# Surrogate-model predictions (not simulated directly)

According to ML-r2SCAN, TiAgCsSe₂S (Pnma) has a high-frequency dielectric constant ε∞ (r2SCAN) of 7.14.
According to ML-HSE06, SnMg₄As₄ (Cmcm) has an optical permittivity ε_opt of 10.4.
According to ML-HSE06, Hg₂Cu₁₄Ca₂SF₁₈ (P2₁/m) has an optical permittivity ε_opt of 4.19.
At the ML-r2SCAN level, K2Pb2Ge2O7 (P-3) shows a high-frequency dielectric constant ε∞ (r2SCAN) of 3.46.
At the ML-HSEsol level, MnMg₂Te₃ (P-4) shows an optical permittivity ε_opt of 5.32.
At the ML-r²SCANh level, ordered Na₀.₈₇₅Li₀.₁₂₅SnOF₃ (P2₁) shows an optical permittivity ε_opt of 2.32.
According to ML-r2SCAN, ordered Mg₀.₅Cd₀.₅GeP₂ (I-4) has an optical permittivity ε_opt of 9.5.
At the ML-HSE06 level, Cu5GaO3S (P-3m1) shows an optical permittivity ε_opt of 6.15.
According to ML-r2SCAN, Sn(SeO3)2 (Pa-3) has an optical permittivity ε_opt of 3.21.
At the ML-HSE06 level, Hf₁₀BiCeO₂₄ (P1) shows an optical permittivity ε_opt of 4.77.
At the ML-HSE06 level, Bi₂OTe₂ (C2) shows an optical permittivity ε_opt of 15.5.
At the ML-r²SCAN and HSE06 level, Be2VO3(SbO4) (Cm) shows an optical permittivity ε_opt of 3.56.
At the ML-r²SCANh level, lithium gallium ditelluride (I-42d) shows an optical permittivity ε_opt of 6.20.
At the ML-HSE06 level, Ag₇Mg₃Y₇CaTe₁₈ (I4/mmm) shows an optical permittivity ε_opt of 9.0.
At the ML-HSE06 level, KTl2GaI4 (P2/m) shows an optical permittivity ε_opt of 5.08.
According to ML-r2SCAN, GaScBa₂Se₅ (P2₁3) has an optical permittivity ε_opt of 6.26.